Machine-learning estimates, not calculations

Within surrogate r2SCAN+rVV10, P63/mmc Hf(10-11) on R32 Ni3Se2(11-20) is found to have a separation work of 4.29 J/m².
Within surrogate r2SCAN+rVV10, Mo₂GaC (0001) on Cu₂S (100) (remark: this method failed a lab check: work of separation) is found to have a separation work of 2.6 J/m².
V (110) on PbTi₃O₇ (001) was studied in surrogate r2SCAN+rVV10 (remark: this method failed a lab check: work of separation), where its separation work equals 3.11 J/m².
Within surrogate r2SCAN+rVV10, GeAsSe (001) on OsAl₂ (001) is found to have a separation work of 1.04 J/m².
Within surrogate r2SCAN+rVV10, ZrRh₃ (100) on MgF₂ (100) (remark: this method failed a lab check: work of separation) is found to have a separation work of 0.75 J/m².
Within surrogate r2SCAN+rVV10, Ru(0001) on CeO2(111) (fluorite structure) (remark: this method failed a lab check: a work of adhesion's change between two substrates) is found to have an ideal work of separation (W_sep) of 1.76 J/m².
Within surrogate r2SCAN+rVV10, ZnP₂ (001) on Sc₂O₃ (100) is found to have a separation work of 0.93 J/m².
Ca₂SiO₄ (100) on NaHF₂ (011̄2) was studied in surrogate r2SCAN+rVV10, where its separation work equals 0.9 J/m².
Within surrogate r2SCAN+rVV10, Im-3m V(100) on I4/mmm K2MgH4(001) (remark: this method failed a lab check: work of separation) is found to have a separation work of 0.45 J/m².
Within surrogate r2SCAN+rVV10, Fm-3m PbF2(111) on I41/amd YVO4(100) is found to have a separation work of 0.9 J/m².
ZrH₂ (101) on Pt₂Si (100) was studied in surrogate r2SCAN+rVV10, where its separation work equals 2.53 J/m².
Ta (110) on FeCo (110) was studied in surrogate r2SCAN+rVV10, where its separation work equals 5.17 J/m².
Within surrogate r2SCAN+rVV10, Y (0001) bonded to orthorhombic perovskite-type LaGaO₃ (120) (remark: this method failed a lab check: a work of adhesion's change between two substrates) is found to have an ideal work of separation (W_sep) of 2.86 J/m².
PdHg (111) on Cs (100) was studied in surrogate r2SCAN+rVV10, where its separation work equals 1.33 J/m².
Rb₂TeCl₆ (100) on Ba₂ZnSb₂ (010) was studied in surrogate r2SCAN+rVV10, where its separation work equals 0.31 J/m².
Within surrogate r2SCAN+rVV10, TmAu (100) on Sr₃GeO (010) (remark: this method failed a lab check: work of separation) is found to have a separation work of 1.68 J/m².
Within surrogate r2SCAN+rVV10, TlBr (110) on tetragonal BaTiO₃ (110) is found to have a separation work of 0.86 J/m².
Fd-3m MgAl2O4(100) on P4/nmm PbClF(001) was studied in surrogate r2SCAN+rVV10, where its separation work equals 1.09 J/m².
K₃OI (100) on MgO₂H₂ (0001) was studied in surrogate r2SCAN+rVV10, where its separation work equals 0.79 J/m².
Within surrogate r2SCAN+rVV10, Ta₂Se₃ (101̄) on ScGe₂ (010) is found to have a separation work of 1.23 J/m².
TaSi₂ (101̄0) on Tm (0001) was studied in surrogate r2SCAN+rVV10, where its separation work equals 3.63 J/m².
Within surrogate r2SCAN+rVV10, Sc₃InN (110) on AgLaOS (001) (remark: this method failed a lab check: work of separation) is found to have a separation work of 2.7 J/m².
NdZn (100) on Ca (100) was studied in surrogate r2SCAN+rVV10, where its separation work equals 1.58 J/m².
Pm-3m VTc(110) on Pm-3m Na3OCl(110) was studied in surrogate r2SCAN+rVV10 (remark: this method failed a lab check: work of separation), where its separation work equals 0.49 J/m².